Estimated by a model fitted to DFT

Compound & Theory & Remark & Interfacial work of separation [J m⁻²] \\
\hline
Fm-3m LaTe(100) on P63mc ZnO(0001)B & ML-predicted r2SCAN+rVV10 & this method failed a lab check: work of separation & 2.3 \\
AlInP2(100) [zincblende (110)] on Ba2CaWO6(101) & ML-predicted r2SCAN+rVV10 & - & 1.1 \\